Q: What does ML-r2SCAN+D3 give for non-crystalline Ge30Sb9Se61 (at.%) (remark: a learned potential made the glass)?
A: The estimated gap without tail states is 1.6 eV.

Task: estimate the ML-r²SCAN result for non-crystalline GeO2–Al2O3–Sc2O3 (83 mol% GeO2, 12.9 mol% Al2O3, 4.1 mol% Sc2O3) (remark: a learned potential made the glass).
Answer: estimated gap with tail states 3.7 eV

Task: estimate the ML-HSE result for non-crystalline SiO2–CaO (73 mol% SiO2, 27 mol% CaO) (remark: a learned potential made the glass).
Answer: estimated gap with tail states 5.5 eV

Q: What does ML-r²SCAN give for amorphous Si58La30Y12 oxynitride with 32% N (remark: a learned potential made the glass)?
A: The estimated gap with tail states is 3.3 eV.